Values estimated by a neural network for known or invented materials

[ML-r2SCAN] CaLa4MgAg4 (P4/mbm): elastic constant (C66) = 14.6 GPa